Estimates for ideal, clean interfaces

Formula & Method & Remark & W_sep [J/m²] \\
\hline
P-421c Pd4S(110) on Pbca ZnAs(010) & surrogate r2SCAN+rVV10 & this method failed a lab check: work of separation & 2.61 \\
cubic ScAl3(111)/orthorhombic Ag3Sn(001) stack & surrogate r2SCAN+rVV10 & - & 1.87 \\
CuAu(101) bonded to MoB2(10−14) & surrogate r2SCAN+rVV10 & this method has passed no lab check, and failed one on pairs that react & 2.78 \\
Ba(110) bonded to LiNbO3(11−20) & surrogate r2SCAN+rVV10 & this method failed a lab check: a work of adhesion's change between two substrates & 1.48 \\